Q: What does ML-DFT-HSE06 give for CaCN3H3 (P63/m)?
A: The estimated bandgap is 4.8 eV.

Task: estimate the ML-DFT-r2SCAN result for GdB6 on AlGaN2(000-1).
Answer: γ_int 1.2 J m-2